Surrogate-model predictions

Compound	Space group	Case	Functional	Defect-pair binding energy for Cd_Zr(+1) + Ti_Zr(+1) → Cd_Zr–Ti_Zr(+2) [eV]
monoclinic ZrO2	P21/c	Cd on Zr's site next to Ti on Zr's site	ML-predicted HSE06	0.18